# Properties predicted by machine learning for known or invented materials

ML-HSE06 + SOC run on Si0.15625Ge0.78125Sn0.0625/Si1−xGex (x = 0.40625) on Si0.65625Ge0.34375(001) (remark: this method failed a lab check) finished: conduction band lineup (second layer measured from the first layer) = -0.16 eV
ML-HSE06 + SOC run on GaAs1−xPx (x = 0.5)/AlxGa1−xAs (x = 0.9375) on InP(001) (remark: this method failed a lab check) finished: conduction band lineup (second layer measured from the first layer) = 0.15 eV